Rough figures, taken from calculations and perturbed at random

Q: What does approximate HSE06 give for the Sr_Hf-Zr_Hf complex in polar orthorhombic HfO2?
A: The position of the 0/-2 level above the VBM is 1.06 eV.

Task: estimate the approximate HSE06 result for a complex of O on the C site and Ti in place of one Si atom in 4H-SiC.
Answer: ε(0/-1) above the valence band maximum 2.82 eV

Q: What does approximate HSE06 give for a nearest-neighbor pair of a missing Al atom and Sc in place of one Al atom in 2H-AlN (remark: Sc_Al–v_Al can rearrange into a lower defect)?
A: The transition level above valence band (-2/-3) is 2.9 eV.

Q: What does approximate HSE06 give for the Si_Zr substitutional defect as a nearest neighbour of one Hf atom in place of a host Zr atom in monoclinic ZrO2 (remark: some electrons of Hf_Zr–Si_Zr(-2) may be the host's own)?
A: The transition level above valence band (-1/-2) is 4.6 eV.

Task: estimate the approximate HSE06 result for the 1NN complex of one Mg atom in place of a host Ga atom with a single Sn atom replacing Ga in beta-Ga2O3.
Answer: E(+1/0) − E_VBM 0.51 eV

Q: What does approximate HSE06 give for a F interstitial beside a N_O substitution in α-quartz SiO2 (P3221) (remark: N_O–F_i can rearrange into a lower defect)?
A: The -1/-2 thermodynamic level (from VBM) is 5.53 eV.

Q: What does approximate HSE06 give for B on Be's site next to F on O's site in wurtzite BeO (P63mc) (remark: B_Be–F_O can rearrange into a lower defect)?
A: The transition level above valence band (-1/-2) is 7.36 eV.